Estimated by a model fitted to DFT

When a film of orthorhombic LaYO3(100) on orthorhombic SrZrO3(001) is calculated with ML-estimated r²SCAN+rVV10, the work of separation is 2.71 J/m².
We ran ML-estimated r²SCAN+rVV10 on a film of cubic YMg(100) on cubic Ir(110) and found that its work of separation is 5.22 J/m².